Estimates for ideal, clean interfaces

Within estimated r2SCAN+rVV10, R-3m CaCN2(01-12) on I41/a SrAu2O4(112) is found to have a work of separation of 0.96 J/m².